## ReRu on a-Al₂O₃
ML-r2SCAN results
remark: a learned potential made the glass
unrelaxed work of separation: 1.74 J/m²

## Sr₂VN₃ (space group C2/c), interstitial carbon (Cᵢ), optimal growth conditions for forming the defect
ML-r2SCAN with HSE06 band edges results
remark: further charges may be stable
formation energy with Fermi level in mid gap: 2.24 eV

## MgLaSb(001) surface (space group I4/mmm)
ML-r2SCAN results
work function: 2.34 eV

## Ac₂O₂Te (space group P1), oxygen vacancy (V_O)
ML-DD-RSH-CAM results
remark: further charges may be stable
transition level above valence band (+1/0): 2.35 eV

## glassy S₀.₃₅Ge₀.₃₄As₀.₂₈Se₀.₀₃
ML-r2SCAN+D3 results
remark: a learned potential made the glass
formation energy: -0.08 eV/atom

## Ba₃Ca₂As₄ (space group I4/mmm)
ML-r2SCAN+rVV10 results
formation energy: -1.32 eV/atom

## K2SiF8 (space group Pnma)
ML-r2SCAN results
electron effective mass: 13.5 m_e

## lanthanum hypophosphite(102̄) surface (space group P1̄)
ML-r2SCAN results
ionization potential: 7.00 eV

## tetragonal Nd₂MoO₆ (space group I4₁/acd)
ML-r2SCAN results
hole mass: 2.29 m_e

## crystalline Mo₃Sr on a-HfO₂
ML-r2SCAN results
remark: a learned potential made the glass; this method failed a lab check
effective work function: 3.39 eV

## Sb₂As (space group R3̄m)
ML-r2SCAN+rVV10 results
estimated band gap: 0.00 eV

## glassy Se₀.₇₄Ag₀.₁₅B₀.₁₁
ML-r2SCAN+rVV10 results
remark: a learned potential made the glass
formation energy: -0.04 eV/atom

## lanthanum rhodate (100) (Pnma)/calcium titanate (001) (Pnma)
ML-r2SCAN+rVV10 results
remark: this method failed a lab check
work of separation: 3.04 J/m²

## glassy Te₀.₆₇Sb₀.₂₇Ge₀.₀₆
ML-r2SCAN with HSE06's shift results
remark: a learned potential made the glass; this method failed a lab check
estimated Tauc gap: 0.58 eV

## ZnMgSe (75% Zn)/Hg₀.₂₅Zn₀.₄₃₇₅Cd₀.₃₁₂₅S heterojunction (substrate: Si₀.₁₂₅Ge₀.₈₇₅(110))
ML-HSE06 + SOC results
remark: this method failed a lab check
electron barrier from the first layer into the second: -0.85 eV

## Ga₂SbAs (space group I4̄2d), native arsenic interstitial (Asᵢ), optimal growth conditions for forming the defect
ML-r2SCAN+rVV10 with HSE06 band edges results
remark: further charges may be stable
formation energy with Fermi level in mid gap: 3.38 eV